Neural-network predictions (not simulated directly):

ML-r²SCAN+rVV10 gives tetragonal Zr5Te4 (110)/β-Zr2N2S (0001) (remark: this method failed a lab check) a work per unit area to separate the interface into two free surfaces of 1.04 J/m^2. ML-DFT-PBEsol predicts that AcPdC2 (Amm2) has a modulus of rigidity (G) of 59 GPa.